Estimated by a model fitted to DFT

gallium arsenide [F-43m], diffusion of interstitial Re, zinc-blende, q = 0 by ML-r²SCAN → migration barrier 1.17 eV
zinc telluride [F-43m], diffusion of interstitial vanadium, zinc-blende, q = +1 by ML-predicted r²SCAN → migration barrier 0.88 eV
zirconium dioxide [P21/c], diffusion of interstitial Mn, monoclinic, q = 0 by estimated r²SCAN → migration barrier 2.55 eV
indium phosphide [F-43m], diffusion of interstitial N, zinc-blende, q = -3 by surrogate r²SCAN → migration barrier 1.63 eV